However they are worded, all statements below give machine-learned estimates of the named method's results, not calculations or measurements. Some random noise has been added.

The ML-estimated r²SCAN+rVV10 data give the relaxed interfacial work of separation for the Cr(110)/Ta2C(0001) interface after the addition of O at 10.9 atoms per nm² (remark: this method has passed no lab check, and failed one on pairs that react) as 2.0 J m-2.
The ML-estimated DFT (r2SCAN) functional places the interfacial work of separation (both surfaces relaxed, impurity retained by the one that binds it more strongly) for an overlayer of Ni(001) on Ta-terminated ε-TaN-type TaN(0001) with a sheet density of 1.1e15 Ti atoms per cm² at the buried interface (remark: not checked against measurements) at 4.5 J m-2.
What does ML-estimated r²SCAN+rVV10 give for the separation energy per unit area (after relaxation, impurity kept on the side that minimizes the energy) of a film of Ir(111) on RuO2(101) with F at 0.73 monolayer coverage at the interface (remark: this method has passed no lab check, and failed one on pairs that react)? about 1.3 J m-2.
Within the ML-estimated r²SCAN+rVV10 approximation, the relaxed film-substrate work of separation for W(110) bonded to Hf-terminated HfB2(0001) with F at 2/3 monolayer coverage in between (remark: this method has passed no lab check, and failed one on pairs that react) takes the value about 0.50 J m-2.
System: the Cu(111)/TiSi-terminated Ti5Si3(10-11) interface after the addition of Si at 9.8 atoms per nm² (remark: not checked against measurements); functional: ML-estimated DFT (r2SCAN); separation energy per unit area (after relaxation, impurity kept on the side that minimizes the energy): 2.7 J m-2.
Using ML-estimated r²SCAN+rVV10, we find that the relaxed separation work (lower of the values for leaving the impurity on the film or on the substrate) for Pd(111) on BaO-terminated BaSnO3(001) with Cl at 4.9 atoms per nm² between them (remark: this method failed a lab check: a work of adhesion's change between two substrates) is about 0.51 J m-2.
The predicted work of separation after relaxation for the Ag(111)/IrO2(100) boundary decorated with 7.1e14 atoms/cm² of S (remark: this method has passed no lab check, and failed one on pairs that react), using ML-estimated r²SCAN+rVV10, is about 1.5 J m-2.
Checked the ML-estimated r²SCAN+rVV10 relaxed separation work for a film of Al(111) on B-terminated AlB2(0001) with 11.8 atoms/nm² of Cr at the interface (remark: this method has passed no lab check, and failed one on pairs that react) and got 4.2 J m-2.
In the ML-estimated DFT (r2SCAN) description of CuPd(110) on YVO4(100) with a sheet density of 3.4e14 S atoms per cm² between them (remark: not checked against measurements), the interfacial work of separation (both surfaces relaxed, impurity retained by the one that binds it more strongly) is 0.10 J m-2.
As for the interface between Ag(111) and VN(001) containing 1.3e15 atoms/cm² of O (remark: not checked against measurements), the relaxed separation energy per unit area with ML-estimated DFT (r2SCAN) comes out at 0.9 J m-2.
The ML-estimated DFT (r2SCAN) data give the work of separation (relaxed separated slabs minus the joined interface, per unit area, with the impurity on its preferred side) for a layer of Cu(111) on a substrate of B-terminated HfB2(0001) with 6.5 atoms of O per square nanometre sandwiched between them (remark: not checked against measurements) as 1.21 J m-2.
In the ML-estimated DFT (r2SCAN) description of an interface holding 1.3e15 F atoms per square centimetre between Ce(001) and Ta2C(01-12) (remark: not checked against measurements), the work of separation (relaxed separated slabs minus the joined interface, per unit area, with the impurity on its preferred side) is about 1.23 J m-2.
For the Ta(110)/AlF3(01-12) interface with H at a dose of 8.3e14 cm^-2 (remark: not checked against measurements), we find the ML-estimated DFT (r2SCAN) relaxed separation energy per unit area to be 0.43 J m-2.
The interfacial work of separation (both surfaces relaxed, impurity retained by the one that binds it more strongly) for the Sb(0001)/Ti-terminated Ti2SnC(0001) interface with 5.8 atoms of F per square nanometre (remark: this method has passed no lab check, and failed one on pairs that react), according to ML-estimated r²SCAN+rVV10, is 1.1 J m-2.
Within the ML-estimated DFT (r2SCAN) approximation, the interfacial work of separation for TiAl(101) on LiCl(110) with a sheet density of 5.5e14 S atoms per cm² between them (remark: not checked against measurements) takes the value about 0.15 J m-2.
Question: For IrSi(011) covered first with S at 1/2 monolayer coverage and then with Au(001) (remark: this method has passed no lab check, and failed one on pairs that react), what is the relaxed work of separation in ML-estimated r²SCAN+rVV10? Answer: 1.0 J m-2.
Turning to NiSi(011) covered first with a sheet density of 5.0e14 F atoms per cm² and then with Sb(0001) (remark: this method has passed no lab check, and failed one on pairs that react), the ML-estimated r²SCAN+rVV10 impurity-modified work of separation amounts to 0.5 J m-2.
